Approximate values from a learned model for known or invented materials (not first-principles results):

formula	theory	remark	threshold voltage shift [V]
a-SiO2/a-HfO2 interface with Po–Ra oxide interlayer (cation ratio 75:25)	ML-r²SCAN	a learned potential made the glass; this method failed a lab check; the HfO2 is largely crystalline	-1.104